Task: estimate the ML-r2SCAN+U result for Li3Cr2TiO6 in No. 2 (remark: without LO-TO splitting).
Answer: highest phonon wavenumber at q = 0 (without LO–TO splitting) 641 cm-1

Task: estimate the ML-DFT (r2SCAN) result for V2ReN3 in No. 187 (remark: without LO-TO splitting).
Answer: highest phonon wavenumber at q = 0 (without LO–TO splitting) 652 cm-1

Q: What does ML-hybrid DFT (HSE06) give for Li2PdN2 in P-3m1 (remark: without LO-TO splitting)?
A: The highest phonon wavenumber at q = 0 (without LO–TO splitting) is 1134 cm-1.

Task: estimate the ML-r2SCAN+U result for CsV2Ga2F12 in No. 164 (remark: without LO-TO splitting).
Answer: highest phonon wavenumber at q = 0 (without LO–TO splitting) 621 cm-1

Q: What does ML-r2SCAN+rVV10 give for Ti2CO2 MXene (remark: without LO-TO splitting)?
A: The highest phonon wavenumber at q = 0 (without LO–TO splitting) is 766 cm-1.

Q: What does ML-r2SCAN+U give for MnTi3O6 in No. 99 (remark: without LO-TO splitting)?
A: The highest phonon wavenumber at q = 0 (without LO–TO splitting) is 693 cm-1.

Task: estimate the ML-DFT (r2SCAN) result for KTl2AlF6 in No. 225 (remark: without LO-TO splitting).
Answer: highest phonon wavenumber at q = 0 (without LO–TO splitting) 600 cm-1

Task: estimate the ML-r2SCAN+rVV10 result for Zr3Cl4F8 in No. 6 (remark: without LO-TO splitting).
Answer: highest phonon wavenumber at q = 0 (without LO–TO splitting) 650 cm-1

Task: estimate the ML-DFT (r2SCAN) result for Rb5CuO2Te in No. 123 (remark: without LO-TO splitting).
Answer: highest phonon wavenumber at q = 0 (without LO–TO splitting) 618 cm-1

Q: What does ML-DFT (r2SCAN) give for Ni7Rh in No. 225 (remark: without LO-TO splitting)?
A: The highest phonon wavenumber at q = 0 (without LO–TO splitting) is 292 cm-1.

Task: estimate the ML-r2SCAN+U result for ZnPtO3 in No. 11 (remark: without LO-TO splitting).
Answer: highest phonon wavenumber at q = 0 (without LO–TO splitting) 685 cm-1

Q: What does ML-DFT (r2SCAN) give for FeCo3B3 in No. 156 (remark: without LO-TO splitting)?
A: The highest phonon wavenumber at q = 0 (without LO–TO splitting) is 704 cm-1.

Q: What does ML-r2SCAN+U give for Ac2Co2O5 in Pnma (remark: without LO-TO splitting)?
A: The highest phonon wavenumber at q = 0 (without LO–TO splitting) is 641 cm-1.

Task: estimate the ML-DFT (r2SCAN) result for Co3O3(PO4) in No. 13 (remark: without LO-TO splitting).
Answer: highest phonon wavenumber at q = 0 (without LO–TO splitting) 1091 cm-1

Q: What does ML-DFT (r2SCAN) give for MgPt5Ge in P4/mmm (remark: without LO-TO splitting)?
A: The highest phonon wavenumber at q = 0 (without LO–TO splitting) is 269 cm-1.

Q: What does ML-r2SCAN+rVV10 give for B2Se2S in No. 12 (remark: without LO-TO splitting)?
A: The highest phonon wavenumber at q = 0 (without LO–TO splitting) is 957 cm-1.

Task: estimate the ML-hybrid DFT (HSE06) result for YAl6BiO12 in P1 (remark: without LO-TO splitting).
Answer: highest phonon wavenumber at q = 0 (without LO–TO splitting) 847 cm-1

Q: What does ML-DFT (r2SCAN) give for ordered Zn1.75Cd0.25In2O5 in No. 33 (remark: without LO-TO splitting)?
A: The highest phonon wavenumber at q = 0 (without LO–TO splitting) is 642 cm-1.

Q: What does ML-DFT (r2SCAN) give for SbTe in No. 62 (remark: without LO-TO splitting)?
A: The highest phonon wavenumber at q = 0 (without LO–TO splitting) is 166 cm-1.

Q: What does ML-hybrid DFT (HSE06) give for platinum(IV) oxide in No. 152 (remark: without LO-TO splitting)?
A: The highest phonon wavenumber at q = 0 (without LO–TO splitting) is 704 cm-1.

Task: estimate the ML-r2SCANh result for BaIn2O4 in No. 62 (remark: without LO-TO splitting).
Answer: highest phonon wavenumber at q = 0 (without LO–TO splitting) 586 cm-1

Task: estimate the ML-r2SCAN+U result for YMg2NiW3O12 in C2/m (remark: without LO-TO splitting).
Answer: highest phonon wavenumber at q = 0 (without LO–TO splitting) 848 cm-1

Task: estimate the ML-r2SCAN+U result for ZnCoF4 in No. 14 (remark: without LO-TO splitting).
Answer: highest phonon wavenumber at q = 0 (without LO–TO splitting) 508 cm-1

Task: estimate the ML-r2SCANh result for SrAtPb2I7 in No. 51 (remark: without LO-TO splitting).
Answer: highest phonon wavenumber at q = 0 (without LO–TO splitting) 155 cm-1